Neural-network predictions for real and hypothetical materials (not first-principles results)

Crystal, Theory, Remark, Valence offset (film less substrate) [eV]
Immm RbO(011) on F-43m CdTe(111)B, ML-r²SCAN+rVV10 with HSE06 band edges, -, 0.24
"tetragonal neodymium oxybromide (001)/tetragonal copper indium sulfide (110) junction, fit 2", ML-r²SCAN+rVV10 with HSE06 band edges, 4f levels left out, -2.11
Fm-3m KH(100) on F-43m GaP(110), ML-r²SCAN+rVV10 with HSE06 band edges, -, -0.36
rhombohedral zinc metatitanate (10-14)/cubic tin telluride (111) junction, ML-r²SCAN+rVV10 with HSE06 band edges, -, -4.13
kesterite-type Cu2ZnGeTe4(001)/orthorhombic Rb2P3(011) junction, ML-r²SCAN+rVV10 with HSE06 band edges, -, -0.10
B3 aluminum antimonide (110)/β-TeO3(10-11) junction, ML-r²SCAN+rVV10 with HSE06 band edges, -, 2.93
monoclinic yttrium orthosilicate (10-1)/hexagonal tungsten diselenide (0001) junction, ML-r²SCAN+rVV10 with HSE06 band edges, -, -2.63
"orthorhombic Ba2ZnSb2(110)/cubic gallium arsenide (111)A junction, fit 2", ML-r²SCAN+rVV10 with HSE06 band edges, -, 0.44
zircon-type hafnium silicate (101)/rhombohedral NaHoS2(10-14) junction, ML-r²SCAN+rVV10 with HSE06 band edges, 4f levels left out, -2.31
NaCl-type sodium iodide (100)/tetragonal copper indium diselenide (110) junction, ML-r²SCAN+rVV10 with HSE06 band edges, -, -1.39
"R-3 CaSnF6(01-12) on Fd-3m C(100), fit 3", ML-r²SCAN+rVV10 with HSE06 band edges, -, -4.65
orthorhombic lead(II) oxide (100)/orthorhombic dicalcium germanide (011) junction, ML-r²SCAN+rVV10 with HSE06 band edges, -, -2.80
P42/mnm ZnSb2O6(101) on Amm2 BaTiO3(010), ML-r²SCAN+rVV10 with HSE06 band edges, -, -0.46
hexagonal molybdenum disulfide (0001)/monoclinic zinc pyrovanadate (110) junction, ML-r²SCAN+rVV10 with HSE06 band edges, -, 2.46
cubic lead selenide (100)/trigonal selenium(10-10) junction, ML-r²SCAN+rVV10 with HSE06 band edges, -, 0.93
tetragonal bismuth oxyselenide (112)/silica(001) (P4_12_12) junction, ML-r²SCAN+rVV10 with HSE06 band edges, -, 2.82
chalcopyrite copper aluminum ditelluride (110)/chalcopyrite magnesium germanium arsenide (100) junction, ML-r²SCAN+rVV10 with HSE06 band edges, -, 0.04
I-42d SiO2(100) on Fm-3m K2Pt(110), ML-r²SCAN+rVV10 with HSE06 band edges, -, -4.44
tetragonal lithium hydroxide (001)/orthorhombic silver copper sulfide (010) junction, ML-r²SCAN+rVV10 with HSE06 band edges, -, -0.49
Pnma SrZnO2(101) on Fm-3m LiBr(100), ML-r²SCAN+rVV10 with HSE06 band edges, -, 0.29
orthorhombic ruthenium diphosphide (101)/matlockite-type lead fluorobromide (001) junction, ML-r²SCAN+rVV10 with HSE06 band edges, -, 2.27
orthorhombic Ag2BaSnSe4(010)/trigonal zirconium disulfide (0001) junction, ML-r²SCAN+rVV10 with HSE06 band edges, -, 1.47
Fd-3m C(100) on Imma Zn2SnO4(001) [spinel (100)], ML-r²SCAN+rVV10 with HSE06 band edges, -, 1.57
P63/mmc SrCuAs(10-10) on I-42d CuAlSe2(110), ML-r²SCAN+rVV10 with HSE06 band edges, -, 1.52
orthorhombic Ba2ZnAs2(010)/tetragonal barium titanate (110) junction, ML-r²SCAN+rVV10 with HSE06 band edges, -, 3.16
"Fd-3m Si(110) on Pnma SrSnO3(001), fit 2", ML-r²SCAN+rVV10 with HSE06 band edges, -, 3.30
orthorhombic germanium difluoride (101)/monoclinic scandium tantalate (010) junction, ML-r²SCAN+rVV10 with HSE06 band edges, -, 1.20
tetragonal strontium orthotitanate (001)/orthorhombic calcium zirconate (010) junction, ML-r²SCAN+rVV10 with HSE06 band edges, -, 0.10
orthorhombic Na2PtO2(001)/hexagonal zinc oxide (10-10) junction, ML-r²SCAN+rVV10 with HSE06 band edges, -, 1.08
Pnma SrHfO3(001) on Ibam SiS2(010), ML-r²SCAN+rVV10 with HSE06 band edges, -, 0.12
cubic zinc gallate (100)/orthorhombic yttrium orthoferrite (100) junction, ML-r²SCAN+rVV10 with HSE06 band edges, -, -1.09
half-Heusler ZrCoBi(110)/tetragonal calcium molybdate (112) junction, ML-r²SCAN+rVV10 with HSE06 band edges, -, 3.82